| Formula | Symmetry | Functional | Remark | Result |
|---|---|---|---|---|
| RhGe in contact with GaAs(100) | - | ML-r2SCAN | - | interface energy 1.06 J/m² |
| LaGa2 on H-terminated diamond(001) | - | ML-r2SCAN | - | interface energy 1.24 J/m² |
| Pt$_{2}$Ag$_{2}$Au$_{5}$ | P$\bar{1}$ | ML-r2SCAN | - | formation energy -0.02 eV/atom |
| Fe$_{3}$Ir(0001) | P6$_{3}$/mmc | an ML model of the study of adsorption in HSE06 (starting from r2SCAN's structures) | - | adsorption energy of O by HSE06 -0.57 eV |
| CrB on GaAs(001) | - | ML-r2SCAN | - | interface energy 2.32 J/m² |
| Ti$_{2}$V$_{4}$O$_{9}$ | P$\bar{3}$c1 | ML-r2SCAN+U, with HSE06's ε∞ | - | static dielectric constant 23.7 |
| Mg$_{4}$Ag$_{3}$Fe | C2/m | ML-r2SCAN | - | formation energy -0.02 eV/atom |
| ScHf$_{4}$In | Cmmm | ML-r2SCAN | - | shear modulus 49 GPa |
| Cu$_{2}$PtS$_{4}$ | Imma | ML-HSE06 | - | estimated band gap 0.00 eV |
| amorphous Cu21Ta21P18Fe40 | - | ML-r2SCAN | a learned potential made the glass; the modulus is about 15% above a fully relaxed glass's | Young's modulus 141 GPa |
| K$_{3}$InSb$_{2}$Te$_{2}$Se$_{4}$ | C2/m | ML-r2SCAN | without LO-TO splitting | highest zone-center phonon 202 cm-1 |
| Nb5VO15 | Cc | ML-HSE06 with spin-orbit coupling | - | estimated band gap 3.41 eV |